# Learned estimates of DFT results for materials that may not exist

rhombohedral intermetallic SrNi2Zn(0001) (#166) by ML-r²SCAN => work function 2.3 eV